Ti (space group P63/mmc, hexagonal), niobium dissolved at low concentration by ML-r2SCAN meta-GGA -> E_sol relative to the pure solute element 0.4 eV
a-In10S7Se31Te52 by ML-r²SCAN+rVV10 (remark: a learned potential made the glass) -> modulus of elasticity in tension 20 GPa
Rb2Ba6Mg5Ta2S16O (space group Cm) by ML-r²SCAN, quasi-harmonic to first order -> average linear CTE at room temperature (r2SCAN) 16 10⁻⁶/K
Mg4OTe3 (space group P-43m, cubic) by ML-r2SCAN meta-GGA -> incompressibility 47 GPa